1. TaNbSnC (space group P-3m1, #164): ML-r²SCAN bulk resistivity at room temperature 19.1 μΩ cm
2. Sc6Ni2Al(001) slab (space group Immm, #71): ML-r²SCAN ΔE_ads(OOH) at the r²SCAN level 1.00 eV
3. Ti3Mg2Ni3 (space group P63/mcm, #193): ML-r²SCAN formation energy -0.20 eV atom⁻¹
4. interface of In0.0625Al0.9375As with Zn0.9375Mg0.0625S0.3125Se0.6875, (110) orientation, at the in-plane lattice constant of GaAs: ML-HSE06 + SOC (remark: this method failed a lab check) valence band offset (In0.0625Al0.9375As relative to Zn0.9375Mg0.0625S0.3125Se0.6875) 0.78 eV
5. interface of BaZr0.25Ti0.75O3 with BaSn0.25Ti0.75O3, (001) orientation, at the in-plane lattice constant of BaSnO3: an ML model of a dielectric-dependent hybrid + SOC (remark: this method failed a lab check) valence band offset (BaZr0.25Ti0.75O3 relative to BaSn0.25Ti0.75O3) 0.05 eV
6. Rb10TaNbI4O8 (space group P-1, #2): ML-r2SCAN+rVV10 effective mass of a hole (m*_h) 13.7 m_e
7. Na4LuTa3Te6O2 (space group R32, #155): ML-r²SCAN electron band mass 0.77 m_e
8. PbZrO3/K0.5Ag0.5NbO3 on SrHf0.5Sn0.5O3(001): an ML model of a dielectric-dependent hybrid + SOC (remark: this method failed a lab check) conduction band offset (K0.5Ag0.5NbO3 relative to PbZrO3) -1.22 eV
9. WC/CdS(0001) metal-semiconductor junction: ML-r²SCAN interface energy per unit area 1.66 J/m^2
10. TiMo2Si6 (space group P-3m1): ML-r²SCAN formation energy -0.41 eV atom⁻¹
11. AlBr2F (space group P-1, #2): ML-r2SCAN+rVV10 shear modulus G 15.3 GPa
12. amorphous La0.6Al0.4O1.29N0.14 on GaN: ML-r2SCAN with hybrid band edges (remark: a learned potential made the glass; this method failed a lab check) conduction band offset (CBO, La0.6Al0.4O1.29N0.14 minus GaN) 1.77 eV
13. Pd3Pb2Sn(10-11) slab (space group P63/mmc, #194): ML-r2SCAN+rVV10 workfunction 4.30 eV
14. MnB2O4 (space group C2/c, #15): ML-r2SCAN+U and HSE06 ε_s 9.6
15. NaMoO2(0001) slab (space group R-3m, #166): ML-r2SCAN+U specific surface energy 1.04 J/m^2
16. Ba2NpTiO6 (space group Fm-3m, #225): ML-r²SCAN effective mass of a hole (m*_h) 6.1 m_e